Properties predicted by machine learning (not first-principles results):

Ga18Ge17S65 glass (at.%) by ML-HSE06 (remark: a learned potential made the glass) → estimated gap without tail states 2.83 eV
(SrO)0.524(Al2O3)0.22(SiO2)0.256 glass by ML-HSE06 (remark: a learned potential made the glass) → estimated gap with tail states 5.01 eV
amorphous Al75Si17Ta8 oxide by ML-HSE06 (remark: a learned potential made the glass) → estimated gap with tail states 5.30 eV
Si23Se77 glass (at.%) by ML-HSE06 (remark: a learned potential made the glass) → estimated gap without tail states 2.68 eV